Machine-learning estimates, not calculations

Formula & Space group & Case & Method & Result \\
\hline
polar orthorhombic HfO$_{2}$ & Pca2$_{1}$, orthorhombic & complex formed by silicon incorporated on the oxygen sublattice and interstitial iron & estimated HSE06 & binding energy (positive if they attract) (Si_O(-2) + Fe_i(-2) → Si_O–Fe_i(-4)) 0.35 eV \\
4H-CSi & P6$_{3}$mc, hexagonal & complex formed by interstitial chlorine and interstitial silicon & ML-predicted HSE06 & binding energy (positive if they attract) (between neutral defects) 2.44 eV \\
diamond-cubic Ge & - & complex formed by interstitial iron and interstitial oxygen & ML-predicted HSE06 & binding energy (positive if they attract) (between neutral defects) 0.4 eV \\
β-Ga$_{2}$O$_{3}$ & C2/m, monoclinic & complex formed by iron incorporated on the gallium sublattice and interstitial chlorine & surrogate HSE06 & binding energy (positive if they attract) (Fe_Ga(0) + Cl_i(+1) → Fe_Ga–Cl_i(+1)) 0.2 eV \\
α-Al$_{2}$O$_{3}$ & R$\bar{3}$c, rhombohedral & complex formed by nitrogen incorporated on the oxygen sublattice and sulfur incorporated on the oxygen sublattice & ML-predicted HSE06 & binding energy (positive if they attract) (N_O(-1) + S_O(0) → N_O–S_O(-1)) 0.03 eV \\
hexagonal BN & - & complex formed by calcium incorporated on the boron sublattice and interstitial potassium & ML-predicted HSE06 & binding energy (positive if they attract) (Ca_B(+1) + K_i(+1) → Ca_B–K_i(+2)) 0.46 eV \\
monoclinic O$_{2}$Zr & - & complex formed by niobium incorporated on the zirconium sublattice and interstitial nitrogen & ML-HSE06 & binding energy (positive if they attract) (Nb_Zr(+1) + N_i(+3) → Nb_Zr–N_i(+4)) 0.03 eV \\